The room-temperature ML-estimated static dielectric constant for Ba2MnGe2O7 is approximately 8.9.
For the model, hexagonal CaSnSi₃O₉ (P6̄c2) gets an ML-estimated static dielectric constant of 7.5.
Hi all, just a reminder that the ML-estimated dielectric constant of Hf₃GeO₈ is 20.2.
Short answer: ML-estimated static dielectric constant of the lithium manganese zirconium oxide Li₂MnZrO₄ is 19.
Parameter used for Sb₂Cd — ML-estimated static dielectric constant: 25.9
Re: ML-estimated static dielectric constant ε(0) of the samarium gadolinium sulfide SmGdS₃
It's 20.
// the zinc calcium oxide Zn₀.₀₄Ca₀.₉₆O: ML-estimated static permittivity is 11.8
BeTa₂CaGeO₉ is associated with an ML-estimated static dielectric constant of 21.8.